Approximate values: calculated results with some random noise added.

We consider the Si0.5Ge0.5/Ge(001) interface (remark: the alloy is an ordered stand-in), for which the approximate r²SCAN valence band offset ΔEv (positive if lower in Ge) is -0.09 eV.
In approximate r²SCAN, the valence band offset ΔEv (positive if lower in GaN) associated with the Al0.25Ga0.75N/GaN(0001) interface is -0.04 eV.
The approximate r²SCAN data give the valence band offset ΔEv (positive if lower in GaAs) for the interface of In0.25Ga0.75As on GaAs(001) as about 0.09 eV.
The table lists the approximate HSE06 valence band offset ΔEv (positive if lower in Ge) for the interface of GaAs on Ge(110) as about -0.51 eV.
Approximate HSE06 | the AlAs/GaAs(001) interface | valence band offset ΔEv (positive if lower in GaAs) | -0.32 eV
Approximate HSE06 predicts the valence band offset ΔEv (positive if lower in GaSb) for the interface of InAs on GaSb(001) to be -0.3 eV.
According to approximate r²SCAN, the valence band offset ΔEv (positive if lower in Si) for the interface of Ge on Si(110) equals 0.8 eV.
Applied to the In0.5Al0.5As/In0.5Ga0.5As(001) interface, approximate HSE06 gives the valence band offset ΔEv (positive if lower in In0.5Ga0.5As) as about -0.22 eV.
Property: valence band offset ΔEv (positive if lower in Si); system: the Si0.5Ge0.5/Si(001) interface (remark: the alloy is an ordered stand-in); approximate HSE06 value: about 0.39 eV.
